We used a machine-learned model to estimate what the named method would give for every value below; these are not calculations or measurements. Some random noise has been added.

Estimated r2SCAN | the H interstitial at the interface between Pt (fcc) and SiGe(110) (remark: an idealized interface) | best-site segregation energy | -0.9 eV
The estimated r2SCAN result for the best-site segregation energy of an interstitial S atom at the junction of Nb3Ge and Ge(110) (remark: an idealized interface) is -1.99 eV.
Estimated r2SCAN puts the segregation energy (best interface site versus semiconductor bulk, negative values favour pile-up) for an interstitial Ni atom at the WSi2/SiGe(001) interface (remark: an idealized interface) at -1.75 eV.
Note that the estimated r2SCAN interface segregation energy (lowest-energy interface site minus semiconductor bulk site) for one Mn atom in an interstitial position in the interfacial region of CoSi/Ge(111) (remark: an idealized interface) is about -2.87 eV.
In the estimated r2SCAN description of Al on the Si sublattice at the SiGe(110) face beneath a layer of IrSi (MnP type) (remark: an idealized interface), the interfacial dopant segregation energy is about -1.4 eV.
In the estimated r2SCAN description of Ag3Sb (relaxed from COD 1510041) on Si(111) with an extra Pt atom between lattice sites at the interface (remark: an idealized interface), the dopant segregation energy (positive if the dopant prefers the semiconductor interior to every interface site) is -1.4 eV.
If you need the segregation energy (best interface site versus semiconductor bulk, negative values favour pile-up) for Nb3Ge on Si(001) with substitutional C at the interface (remark: an idealized interface), estimated r2SCAN gives -1.20 eV.
This section concerns a single Al atom replacing Ge at the junction of La5Si3 (relaxed from COD 1531377) and Ge(001) (remark: an idealized interface), whose energy of segregation (dopant at the optimal interface site minus dopant in the semiconductor) in estimated r2SCAN is -0.8 eV.
Within the estimated r2SCAN approximation, the interface segregation energy for the S_i defect placed at the ScPd3-on-Si(111) interface (remark: an idealized interface) takes the value -2.25 eV.
We report the estimated r2SCAN segregation energy per atom (most stable interface position minus a position inside the semiconductor) for one Fe atom in an interstitial position at an interface site in the VGe2/SiGe(110) stack (remark: an idealized interface) as -2.6 eV.
System: an interstitial Pt atom at an interface site in the MoAl5/Si(111) stack (remark: an idealized interface); functional: estimated r2SCAN; segregation energy (energy change on moving the dopant from inside the semiconductor to its most stable interface site): -2.33 eV.
Within estimated r2SCAN, the bulk-to-interface segregation energy for an interstitial Ta atom placed at the Pt-on-Si(110) interface (remark: an idealized interface) comes to -2.7 eV.
Here the interfacial dopant segregation energy for P at a site normally held by Si at the boundary between Si(110) and a film of HfGe (FeB type) (remark: an idealized interface) is given by estimated r2SCAN as -1.3 eV.
Within the estimated r2SCAN approximation, the segregation energy (dopant energy at the best interface site minus that inside the semiconductor) for Al at a site normally held by Si at the interface of Si(110) with an overlayer of Ti3Rh5 (remark: an idealized interface) takes the value -1.6 eV.
Note that the estimated r2SCAN segregation energy (negative when the best interface site is more stable than a site inside the semiconductor) for a single Sn atom replacing Si at the interface between HfGe and SiGe(001) (remark: an idealized interface) is 0.3 eV.
Modelling an interface between ScSi (CrB type) and Ge(110) containing an interstitial Au atom (remark: an idealized interface) with estimated r2SCAN, one finds that the best-site segregation energy (interface minus semiconductor interior) is -2.6 eV.
The estimated r2SCAN functional places the interfacial segregation energy (energy at the preferred interface site, taking the semiconductor interior as zero) for the Hf5Si3/Ge(001) heterointerface hosting an extra vanadium atom between lattice sites (remark: an idealized interface) at -2.8 eV.
